These calculated values have been blurred a little, so none is exact

approximate HSE06 hybrid DFT predicts that the Y-vacancy pair (Y_Al–V_N) in wurtzite AlN (P6₃mc) has a binding energy of the complex (E_F at the CBM, > 0 is attractive) of 1.75 eV.
approximate HSE06 hybrid DFT gives Mg on Al's site next to interstitial H in rhombohedral LaAlO3 (R-3c) a binding energy of the complex (Mg_Al¹⁺ + Hᵢ¹⁺ ⇌ (Mg_Al–Hᵢ)²⁺, > 0 is attractive) of 0.09 eV.
approximate r2SCAN meta-GGA predicts that Ag migration by the interstitial mechanism in SiC (P63mc) (4H, charge +1) has a 2D migration barrier in the (0 0 1) plane of 0.76 eV.
approximate HSE06 hybrid DFT predicts that C on O's site next to interstitial Ga in β-Ga2O3 (C2/m) has a binding energy of the complex (neutral pair from neutral constituents, > 0 is attractive) of 3.21 eV.
approximate HSE06 hybrid DFT predicts that C on O's site next to La on Zr's site in monoclinic ZrO2 (P21/c) (remark: the host may rearrange around C_O–La_Zr(+5); C_O–La_Zr(+5) may not be converged; C_O(+6) may not be converged; the host may rearrange around La_Zr(+2)) has a binding energy of the complex (Fermi level at the host's own trapped hole's level, > 0 is attractive) of 1.1 eV.
approximate HSE06 hybrid DFT predicts that the H-H pair (Hᵢ–Hᵢ) in cuprite Cu₂O has a binding energy of the complex (Hᵢ⁰ + Hᵢ⁰ ⇌ (Hᵢ–Hᵢ)⁰, > 0 is attractive) of 1.23 eV.
approximate HSE06 hybrid DFT gives the Ta-Y pair (Ta_Hf–Y_Hf) in ferroelectric orthorhombic HfO₂ (remark: some electrons of Ta_Hf–Y_Hf(-3) may be the host's own) a charge-state transition level (3−/1−) referenced to the VBM of 5.36 eV.
approximate HSE06 hybrid DFT predicts that the Mn-O pair (Mn_Ga–O_N) in wurtzite GaN has a binding energy of the complex (E_F at the VBM, > 0 is attractive) of -0.76 eV.
approximate HSE06 hybrid DFT predicts that Cl migration by the interstitial mechanism in Al2O3 (C2/m) (θ-phase, charge -1) has a [0 1 0] migration barrier of 0.64 eV.
approximate HSE06 hybrid DFT gives the Si-Zr pair (Si_Sc–Zr_Sc) in C-type O₃Sc₂ a binding energy of the complex (Si_Sc¹⁻ + Zr_Sc⁰ ⇌ (Si_Sc–Zr_Sc)¹⁻, > 0 is attractive) of 0.06 eV.
approximate HSE06 hybrid DFT predicts that the F-vacancy pair (F_O–V_O) in sinoite (N₂OSi₂) has a charge-state transition level (2−/1−) referenced to the VBM of 6.27 eV.
approximate r2SCAN meta-GGA predicts that vacancy-mediated Zn diffusion on the In sublattice in indium oxide In₂O₃ (Ia-3) (bixbyite, q=-4) (remark: The guest and the vacancy have formal charges of one sign, so they may repel, and be kept together only by the definition) has a migration barrier for 3D diffusion of 2.21 eV.